Predictions of a model fitted to DFT for real and hypothetical materials (not simulated directly).

When NbNiO₄ (space group Cc, monoclinic) is calculated with ML-r2SCAN, the formation energy is -2.1 eV per atom.
When calcium hexafluoroplatinate(IV) (CaPtF₆) (space group C2/m, monoclinic) is calculated with ML-r2SCAN (remark: without LO-TO splitting), the highest zone-center phonon frequency is 639 cm⁻¹.
When MgPt₃ (space group I4₁/acd, tetragonal) is calculated with ML-r2SCAN, the formation energy is -0.6 eV per atom.
When Cs4Nb3O10 (space group I4/mmm) is calculated with ML-r2SCAN, the shear modulus is 35 GPa.
We ran an ML model of a dielectric-dependent hybrid + SOC on the interface of PbSnO₃ with CaZrO₃ grown on BaSnO₃(001) (remark: this method failed a lab check) and found that its electron barrier from the first layer into the second is 2.1 eV.
When Au₃Be₁₄Cd₂Pd₈Si₃ (space group P4₁32, cubic) is calculated with ML-r2SCAN, the shear modulus is 66 GPa.
When a Co₃Ir gate electrode on HfSiO₄ is calculated with ML-r2SCAN (remark: a learned potential made the glass), the unrelaxed work of separation is 1.2 J/m².
When the interface of ZnSeTe (Te content 6.25%) with In₀.₅Al₀.₃₁₂₅Ga₀.₁₈₇₅P grown on Si(001) is calculated with ML-HSE06 + SOC (remark: this method failed a lab check), the hole barrier from the first layer into the second is -0.1 eV.
When Ba0.5Pb0.5Zr0.5Ti0.5O3/AgNbO3 on YInO3(001) is calculated with an ML model of a dielectric-dependent hybrid + SOC (remark: this method failed a lab check), the electron barrier from the first layer into the second is -1.1 eV.
We ran ML-HSE06 + SOC on the interface of InAs with GaAsSb (Sb content 18.75%) grown on AlAs(001) (remark: this method failed a lab check) and found that its electron barrier from the first layer into the second is 0.6 eV.
We ran ML-r2SCAN+rVV10 on Pr₂O₂Te(101) [I4/mmm] deposited on Si(110) [Fd3̄m] (remark: this method failed a lab check) and found that its work of separation is 0.7 J/m².
When Au₃NdO₆ (space group P1̄, triclinic) is calculated with ML-r2SCAN, the formation energy is -1.1 eV per atom.
When Ir₃Mn₂Sc (space group P6/mmm, hexagonal) is calculated with ML-r2SCAN, the plasma frequency is 3.7 eV.
We ran ML-DD-RSH-CAM with spin-orbit coupling on ScTa5O14 (space group P31m) and found that its predicted band gap is 5.8 eV.
We ran ML-r2SCAN+rVV10 on C₁₁H₁₀O₃N₂S (space group R3̄m, rhombohedral) and found that its bulk modulus is 14 GPa.
When O₁₁P₂V₃ (space group P2₁/c, monoclinic) (at T = 300 K) is calculated with ML-r2SCAN+U, the isotopically pure lattice thermal conductivity is 5 W/(m K).